Estimates, from a fitted model

For each compound: ML-estimated bulk modulus B [GPa]; ML-estimated Youngs modulus [GPa]
NaBe4Sb12 (space group Im-3, cubic) = 52 67
ScFe3 = 127 160
NdCrSb3 (space group Pbcm) = 83 90
IrAs = 201 200
Ce2In7.25Sn0.75Rh (space group P4/mmm, tetragonal) = 69 90
Eu7H3O9 = 91 110
Ba0.48La0.52FeO2.833 = 140 190
Pd3NiSrCO7 = 92 80
Ga2Te = 37.7 52
FeLa = 48.4 48
Dy2Mg3Si6O18 = 139 180
Fe0.8Mn0.2 = 140 210